Machine-learning estimates for real and hypothetical materials (not first-principles results)

[ML-r²SCAN with HSE06 band edges] NiSb2/Si(001) contact, with In segregation (remark: this method failed a lab check): electron barrier = 0.63 eV
[ML-r²SCAN with HSE06 band edges] ErSi/ZnO(0001) contact (remark: this method failed a lab check; 4f levels left out): electron barrier = -0.59 eV